These calculated values have been blurred a little, so none is exact

At the approximate r2SCAN level, C atom at an interstitial site in the -2 charge state in monoclinic HfO2 shows a migration barrier (within the (1 0 0) plane) of 2.19 eV.

At the approximate HSE06 level, a vacancy left by a missing O atom as a nearest neighbour of a single C atom replacing O in corundum (Al2O3) shows a binding energy associated with C_O(0) + v_O(+1) → C_O–v_O(+1) of 1.48 eV.

At the approximate HSE06 level, substitutional Sb on the Si sublattice beside B in place of one Si atom in diamond cubic Si [Fd-3m] shows a binding energy (positive if they attract) (between neutral defects) of 1.88 eV.